These calculated values have been blurred a little, so none is exact.

The predicted migration barrier in all three dimensions for vacancy-assisted diffusion of substitutional zirconium on ruthenium sites in Ru, using approximate r2SCAN meta-GGA, is 2.61 eV.
If you need the 2D migration barrier in the (0 0 1) plane for Niᵢ diffusion in molybdenum sulfide MoS₂ (P6₃/mmc, #194, bulk 2H, q=0), approximate r2SCAN meta-GGA gives 0.7 eV.
Density functional theory with approximate r2SCAN meta-GGA puts the E_mig along [0 0 1] for vacancy-assisted diffusion of substitutional silicon on tin sites in tin oxide SnO₂ (P4₂/mnm, #136, rutile, q=-4) at 2.19 eV.
At the approximate HSE06 hybrid DFT level, the E_mig along [1 0 0] for Au migration by the interstitial mechanism in HfZrO4 (Pc, ordered ferroelectric, charge -1) (remark: In r2SCAN a form with the displaced host atom further from the guest, or the host further rearranged, lies up to 0.1 eV below the lowest compact form) is about 0.63 eV.
The approximate HSE06 hybrid DFT number for the migration barrier in all three dimensions of Pd migration by the interstitial mechanism in TiO2 (I41/amd, anatase, charge +2) is 1.3 eV.
For the 2D migration barrier in the (0 0 1) plane for Gaᵢ diffusion in tungsten selenide WSe₂ (P6₃/mmc, #194, bulk 2H, q=+1) (remark: r2SCAN's barrier changed by -0.13 eV from the smaller supercell to the larger, so it may not be converged in the cell's size), the approximate r2SCAN meta-GGA value is 1.29 eV.
Result for Snᵢ diffusion in titanium oxide TiO₂ (P4₂/mnm, #136, rutile, q=+4), approximate r2SCAN meta-GGA level, E_mig along [1 0 0]: 1.6 eV.
In this work, the migration barrier in all three dimensions for Li migration by the interstitial mechanism in ZnSe (F-43m, zinc-blende, charge +1) at the approximate r2SCAN meta-GGA level is about 0.7 eV.
The approximate r2SCAN meta-GGA prediction for the migration barrier in all three dimensions of Znᵢ diffusion in yttrium oxide Y₂O₃ (Ia3̄, #206, bixbyite, q=0) (remark: In r2SCAN a form with the displaced host atom further from the guest, or the host further rearranged, lies up to 0.4 eV below the lowest compact form) is 0.1 eV.
According to approximate r2SCAN meta-GGA, the E_mig along [0 0 1] for Ruᵢ diffusion in HfSiO₄ (I4₁/amd, #141, zircon-type, q=+2) (remark: At the highest saddle the closed shell isn't the lowest electronic state; If the spin changes on the way, to 2 unpaired electrons, the barrier in r2SCAN could be as low as 1.84 eV; If the spin changes on the way, to 2 unpaired electrons, the barrier in HSE06 could be as low as 1.96 eV) equals 1.68 eV.
With approximate r2SCAN meta-GGA, the migration barrier in all three dimensions for K migration by the interstitial mechanism in CaF2 (Fm-3m, fluorite-type, charge +1) is 2.13 eV.
The approximate HSE06 hybrid DFT result for the 2D migration barrier in the (0 0 1) plane of Laᵢ diffusion in BN (P6₃/mmc, #194, hexagonal, q=+3) is 0.19 eV.
For reference, the approximate HSE06 hybrid DFT migration barrier in all three dimensions for Sᵢ diffusion in zinc telluride ZnTe (q=-2) is 1.1 eV.
